Compound & Symmetry & Method & Result \\
\hline
NbNi$_2$B$_4$ & Immm, #71 & ML-r²SCAN & plasma frequency 4.18 eV \\
CaMo$_2$C$_3$ & P6$_3$/mmc, #194 & ML-r²SCAN & plasma energy in r2SCAN 3.99 eV \\
Sr$_4$Hf$_2$Nb$_2$GeAs$_3$ & Pmm2, #25 & ML-r²SCAN & plasma frequency 2.35 eV \\
Rb$_8$Zr$_5$Cl & I-4, #82 & ML-r²SCAN & plasma frequency 1.15 eV \\
UCu$_{2}$Se$_{3}$ & C2/m & ML-r²SCAN & plasma frequency 0.48 eV \\
SrEu$_3$As$_3$Au$_5$C$_6$ & P4/mmm, #123 & ML-r²SCAN & plasma frequency 2.17 eV \\
Zr$_4$Ti$_8$Ge$_4$Ru$_2$N$_7$ & P-42$_1$m, #113 & ML-r²SCAN & plasma energy in r2SCAN 2.73 eV \\
CaHfPtW$_2$N$_5$ & P4$_2$/mcm, #132 & ML-r²SCAN & plasma frequency 4.09 eV \\
Zr$_2$Ni$_3$ & P321, #150 & ML-r²SCAN & plasma frequency 2.29 eV \\
Pt2Ir3Rh3 & Immm & ML-r²SCAN & plasma frequency 7.57 eV \\
YPtH & Cmcm, #63 & ML-r²SCAN & plasma frequency 3.61 eV \\
Mo3Ni20B6 & Imm2 & ML-r²SCAN & plasma frequency 2.34 eV \\
Nb4Si3Mo8W2 & P-3m1 & ML-r²SCAN & plasma frequency 4.16 eV \\
Ba$_2$Cu$_3$Pd$_7$O$_{14}$ & C2/m, #12 & ML-r²SCAN & plasma frequency 1.07 eV \\
Y8Bi3Sb3 & C2 & ML-r2SCAN+rVV10 & plasma frequency 1.67 eV \\
AuRh$_{2}$Y$_{6}$Te$_{3}$ & C2/m & ML-r2SCAN+rVV10 & plasma frequency 2.54 eV \\
LaPdSn$_2$ & Cmcm, #63 & ML-r²SCAN & plasma frequency 4.00 eV \\
YScFe$_2$Si$_2$ & P4/nmm, #129 & ML-r²SCAN & plasma frequency 2.32 eV \\
Y$_3$Ca$_2$Os & R3, #146 & ML-r²SCAN & plasma frequency 1.72 eV \\
FeIr2Rh3Au7 & P-62m & ML-r²SCAN & plasma frequency 3.99 eV \\
TiNi$_2$Pt & Cmcm, #63 & ML-r²SCAN & plasma frequency 2.22 eV \\
Hf$_5$Nb$_2$Si$_2$GeAs$_5$ & R3m, #160 & ML-r²SCAN & plasma frequency 3.08 eV \\
Ca$_2$CuIn & P2$_1$/m, #11 & ML-r²SCAN & plasma frequency 3.45 eV \\
La3Ag2In9 & Immm & ML-r²SCAN & plasma frequency 3.19 eV \\